Q: What does ML-r2SCAN give for CsLiSO4 (Pnma)?
A: The static relative permittivity is 6.21.